ML-r2SCAN predicts that La2SiO7C in P-1 has a high-frequency dielectric constant ε∞ of 3.47. ML-r2SCAN gives the crystalline Zr3Tl–Al2O3 interface, with 2 O/nm² at the interface (remark: a learned potential made the glass; this method failed a lab check) an effective work function of 3.69 eV. ML-r2SCAN predicts that amorphous silicon yttrium titanium oxide (Si0.75Y0.21Ti0.04O1.895) (remark: a learned potential made the glass) has an estimated band gap including tail states of 3.83 eV. ML-r2SCAN gives SiSn4Ge6Os4 in Pbcn a bulk modulus B0 of 143 GPa. ML-r2SCAN predicts that an amorphous SiO2/HfO2 stack with an oxide layer whose cations are 50% lanthanum and 50% tin (remark: a learned potential made the glass; this method failed a lab check; the HfO2 is largely crystalline) has a ΔVt of -0.366 V. ML-r2SCAN predicts that Sn(OH)F in P212121 (at 300 K) has an isotopically pure κph of 1.39 W m-1 K-1. ML-r2SCAN+rVV10 predicts that TiNbHf in Pmm2 has a ΔEf of 0.06 eV atom⁻¹. ML-r2SCAN+rVV10 with HSE06 band edges gives FeNi(101) deposited on SnO2(100) (remark: this method failed a lab check) an Ec − EF at the interface of -0.20 eV.